crystal, space group, theory, mean linear CTE at 300 K [10⁻⁶/K]
ZnCN2, I-42d, ML-DFT (r2SCAN), 2.1